# Properties predicted by machine learning for possibly hypothetical materials (not first-principles results)

[ML-r2SCAN with HSE06 band edges] AgSnO(VO4) [C2/c], Ag vacancy (remark: further charges may be stable): acceptor ionization energy (0/−1) = 0.95 eV
[ML-r2SCAN] TaSi2 on ZnO(000-1): energy per unit interface area = -0.06 J m⁻²
[ML-r2SCAN+rVV10] amorphous Hf70Ni23Ta7 oxide (remark: a learned potential made the glass): dens. = 8.97 g/cm3
[ML-r2SCAN] Au4In8RhRu3 [P4/nmm]: ρ(300 K) = 19.3 μΩ·cm
[ML-r2SCAN with HSE06 band edges] Y5Ge3 on β-Ga2O3(010) (remark: this method failed a lab check): φ_Bn = 0.09 eV
[ML-r2SCAN] NaNi28Zn22Al5 [C2/m]: estimated band gap E_g = 0.00 eV
[ML-r2SCAN] PbSb4Te4 [P-3], (0001) surface: E_surf = 0.08 J m⁻²
[ML-r2SCAN] HfMg5Zn2N6 [P-1]: estimated band gap E_g = 1.66 eV
[ML-r2SCAN+rVV10] CrAgP2S6 bilayer (remark: this method failed a lab check): work of separation W_sep = 0.252 J m⁻²
[ML-r2SCAN+rVV10] amorphous gallium-germanium-antimony-selenium (16 at.% Ga, 42 at.% Ge, 15 at.% Sb and 27 at.% Se) (remark: a learned potential made the glass): ΔE_form = -0.09 eV per atom
[ML-r2SCAN] amorphous Bi54Co24Zn22 oxide (remark: a learned potential made the glass): total dielectric constant (electronic + ionic) = 21.1
[ML-HSE06] GaN (gallium nitride) [P6_3mc], Si_N (remark: further charges may be stable): acceptor ionization energy (0/−1) = 1.82 eV